Learned estimates of DFT results for known or invented materials:

Ni(001) on top of SnO2(110) | ML-r2SCAN+rVV10 with HSE06 band edges | electron barrier -0.09 eV
rhombohedral Ba3ZnO4 (R-3c, no. 167), (0001) facet | ML-r2SCAN+rVV10 | ionization potential 3.02 eV
monoclinic Ca2Tl2HfS5 (C2/m, no. 12) | ML-r2SCAN | electron effective mass 0.65 m_e
cubic Sr5Si6Ta6 (Im-3m, no. 229), (2 1 1) facet | ML-r2SCAN | surface energy 0.91 J/m2
a-Al2O3 with a Lu3Sn metal gate | ML-r2SCAN (remark: a learned potential made the glass) | unrelaxed work of separation 3.13 J/m²
double-layer NbCoTe2 | ML-r2SCAN+rVV10 (remark: this method failed a lab check) | work of separation 0.372 J/m²
orthorhombic TiV2C2 (Ibca, no. 73), (0 0 1) facet | ML-r2SCAN | surface energy 2.95 J/m2
MgS–Mg0.6875Hg0.3125S heterointerface, pseudomorphic on ZnS(001) | ML-HSE06 with spin–orbit coupling (remark: this method failed a lab check) | electron barrier from the first layer into the second -1.04 eV
SnAsSe (C2/m) | ML-HSE06 | estimated band gap 0.36 eV
TaSnN (P4/nmm) | ML-PBEsol | resistivity at 300 K 22.6 μΩ cm
CoSi/6H-SiC(000-1) contact | ML-r2SCAN with HSE06 band edges (remark: this method failed a lab check) | electron barrier 1.07 eV
monoclinic Na2HfS3 (C2/c, no. 15), point defect Hf(Na) | ML-r2SCAN+rVV10 with HSE06 band edges (remark: further charges may be stable) | transition level above valence band (0/-1) 2.98 eV
hexagonal W7B3 (P63mc, no. 186) | ML-r2SCAN | resistivity at 300 K 68 μΩ cm
NbIr3/InAlAs2(001) contact | ML-r2SCAN | interface energy 1.21 J/m²
amorphous Ge14Ga25Se20Te41 | ML-r2SCAN (remark: a learned potential made the glass) | static dielectric constant 16.7
melt-quenched amorphous GePN (atomic ratio Ge:P:N = 34:8:58, ρ = 3.324 g/cm³) | ML-r2SCAN+rVV10 (remark: a learned potential made the glass) | Young's modulus 299 GPa